Values estimated by a neural network.

With ML-r2SCAN with HSE06's shift, we obtain for a-Bi$_{0.78}$Pb$_{0.13}$Zn$_{0.09}$O$_{1.39}$ (remark: a learned potential made the glass; this method failed a lab check) a predicted Tauc gap of 2.91 eV. With ML-r2SCAN with HSE06's shift, we obtain for a-Hf$_{0.65}$La$_{0.19}$Al$_{0.16}$O$_{1.825}$ (remark: a learned potential made the glass; this method failed a lab check) a predicted Tauc gap of 5.59 eV. With ML-r2SCAN with HSE06's shift, we obtain for a-Ge$_{0.16}$As$_{0.32}$Sb$_{0.52}$ (remark: a learned potential made the glass; this method failed a lab check) a predicted Tauc gap of 0.27 eV. Calculations on amorphous Si33Ga30Sn27In10 oxide with ML-r2SCAN with HSE06's shift (remark: a learned potential made the glass; this method failed a lab check) yield a predicted Tauc gap of 3.41 eV. With ML-r2SCAN with HSE06's shift, we obtain for a-Sn$_{0.41}$Si$_{0.4}$W$_{0.19}$O$_{2.19}$ (remark: a learned potential made the glass; this method failed a lab check) a predicted Tauc gap of 4.07 eV. Calculations on amorphous Mg66Sc34 oxide with ML-r2SCAN with HSE06's shift (remark: a learned potential made the glass; this method failed a lab check) yield a predicted Tauc gap of 5.09 eV. With ML-r2SCAN with HSE06's shift, we obtain for a-Hf$_{0.6}$Mg$_{0.38}$La$_{0.02}$O$_{1.61}$ (remark: a learned potential made the glass; this method failed a lab check) a predicted Tauc gap of 5.60 eV. Calculations on amorphous Ca98Ta2 oxide with ML-r2SCAN with HSE06's shift (remark: a learned potential made the glass; this method failed a lab check) yield a predicted Tauc gap of 4.31 eV. Calculations on amorphous Bi66Ti34 oxide with ML-r2SCAN with HSE06's shift (remark: a learned potential made the glass; this method failed a lab check) yield a predicted Tauc gap of 3.47 eV. With ML-r2SCAN with HSE06's shift, we obtain for a-Sn$_{0.51}$Te$_{0.19}$Zn$_{0.17}$Hf$_{0.13}$O$_{1.83}$ (remark: a learned potential made the glass; this method failed a lab check) a predicted Tauc gap of 3.06 eV. With ML-r2SCAN with HSE06's shift, we obtain for a-Ta$_{0.92}$Ba$_{0.08}$O$_{2.38}$ (remark: a learned potential made the glass; this method failed a lab check) a predicted Tauc gap of 4.67 eV. With ML-r2SCAN with HSE06's shift, we obtain for a-Si$_{0.7}$Al$_{0.16}$B$_{0.14}$O$_{1.85}$ (remark: a learned potential made the glass; this method failed a lab check) a predicted Tauc gap of 7.33 eV.